Estimates, from a fitted model

Columns: ML-estimated average atomic volume [Å^3]; ML-estimated highest zone-center phonon frequency [cm^-1]; ML-estimated formation enthalpy [eV atom⁻¹]; ML-estimated thermal conductivity λ [W m⁻¹ K⁻¹]
AgSrBrO, 22.3, 439, -1.84, 1.62
Ni3NaP3H2O12, 10.26, 1924, -2.01, 3.38
Ca0.02Ho0.98GeSn, 23.0, 211, -0.68, 17.7
Ho2Pd2Al [P4/mbm], 20.4, 260, -0.92, 15.0
orthorhombic Sm2CuVS5 [Ima2, #46], 19.10, 375, -1.65, 1.21
Gd7O12, 15.09, 598, -3.70, 4.22
Ba3B6H16O20, 9.63, 3463, -1.94, 1.37
H6Li2MoO10P, 10.51, 2683, -1.73, 1.56